Machine-learning estimates, not calculations

With ML-predicted r2SCAN, we obtain for Zr substituting B and migrating via a B vacancy in charge state -2 in BAs in F-43m (zinc-blende) a rate-limiting migration barrier of 3.65 eV.